Properties predicted by machine learning for real and hypothetical materials:

TcOsB₄(21-30) surface in P-6m2 / ML-DFT-r2SCAN / surface energy 3.35 J/m²
Sr₆PN₂Cl₃ in C2/m / ML-r²SCAN+rVV10 / electron effective mass 0.55 electron masses